# Learned estimates of DFT results for real and hypothetical materials

| Formula | Method | Remark | n-type barrier height [eV] |
|---|---|---|---|
| Ag(100)/1L-GeS | ML-r2SCAN+rVV10 with HSE06 band edges | this method failed a lab check | 0.78 |